Machine-learning estimates, not calculations

Formula, Space group, System, Method, Remark, Transition level above valence band (-1/-2) [eV]
4H-SiC, P63mc, Pd on Si's site next to Sc on Si's site, ML-estimated DFT-HSE06, shallow levels aren't counted, 1.61